Ag6AlF12 (silver aluminum fluoride) in R-3, (3-2-12) slab / ML-DFT-r2SCAN / surface energy: 0.34 J m⁻²